- SrNiB2O5 [P21/c]: ML-r2SCAN hole effective mass 9.1 m_e
- Cr5Fe3CuAgO12 [P21/c, monoclinic]: ML-r2SCAN+U hole effective mass 12.2 m_e